Estimated by a model fitted to DFT

Crystal; Theory; Remark; Result
HfN (100) on top of CrSi2 (10-10); ML-r2SCAN+rVV10; this method failed a lab check: work of separation; work of interfacial separation 3.1 J/m2
PrHg (110) on top of YRh2 (100); ML-r2SCAN+rVV10; -; work of interfacial separation 2.9 J/m2
Co(0001) on Pd2Si(10−11) (Fe2P structure); ML-r2SCAN+rVV10; this method has passed no lab check, and failed one on pairs that react; work of separation (WoS) 2.98 J/m2
Sn (110) on top of CaMg2Sb2 (0001); ML-r2SCAN+rVV10; this method failed a lab check: work of separation; work of interfacial separation 0.7 J/m2